Estimated by a model fitted to DFT

ML-predicted r2SCAN+rVV10 gives cubic ScPt(111) on hexagonal ruthenium(10-11) a work of separation of 3.79 J/m².
ML-predicted r2SCAN+rVV10 gives cubic potassium hexafluorosilicate (110) on α-SrTa2O6(100) a work of separation of 0.67 J/m².
ML-predicted r2SCAN+rVV10 gives tetragonal dicobalt boride (110) on cubic cesium hexachlorostannate (111) (remark: this method failed a lab check: work of separation) a work of separation of 1.51 J/m².
ML-predicted r2SCAN+rVV10 gives cubic V3Ge(110) on cubic copper niobium sulfide (110) (remark: this method failed a lab check: work of separation) a work of separation of 3.09 J/m².
ML-predicted r2SCAN+rVV10 predicts that Pm-3m BaNbO3(100) on Pm-3m HfIr3(110) has a work of separation of 3.24 J/m².
ML-predicted r2SCAN+rVV10 predicts that trigonal Ti6O(10-10) on tetragonal niobium arsenide (001) has a work of separation of 5.53 J/m².
ML-predicted r2SCAN+rVV10 predicts that P-6m2 WN(10-10) on F-43m LiZnN(110) (remark: this method failed a lab check: work of separation) has a work of separation of 1.48 J/m².
ML-predicted r2SCAN+rVV10 gives Amm2 BaTiO3(010) on Fm-3m SrF2(110) a work of separation of 0.91 J/m².
ML-predicted r2SCAN+rVV10 gives hexagonal InGaO3(10-12) on tetragonal cadmium silicon arsenide (110) a work of separation of 1.54 J/m².
ML-predicted r2SCAN+rVV10 gives P63/mmc Ru(10-10) on I4/mmm Sr3Ti2O7(001) (remark: this method failed a lab check: work of separation) a work of separation of 1.38 J/m².
ML-predicted r2SCAN+rVV10 gives bcc tungsten(111) on γ′-Cu3Al(100) a work of separation of 3.81 J/m².
ML-predicted r2SCAN+rVV10 gives tetragonal potassium tetrafluoroaluminate (001) on trigonal magnesium iodide (0001) a work of separation of 0.1 J/m².
ML-predicted r2SCAN+rVV10 gives I41/amd BaCu2O2(001) on Fm-3m CeO2(110) a work of separation of 1.35 J/m².
ML-predicted r2SCAN+rVV10 gives gold(111) in contact with boron oxide (01−11) (remark: this method failed a lab check: a work of adhesion's change between two substrates) a work of separation of 0.34 J/m².
ML-predicted r2SCAN+rVV10 predicts that hexagonal zirconium(0001) on aragonite-type lanthanum borate (011) (remark: this method failed a lab check: work of separation) has a work of separation of 1.49 J/m².
ML-predicted r2SCAN+rVV10 gives cubic rubidium hydride (110) on orthorhombic Sr2SnS4(010) a work of separation of 0.7 J/m².